formula	space group	functional	bulk modulus B0 [GPa]
Li3GeSb3Se7	P3m1	ML-DFT-r2SCAN	34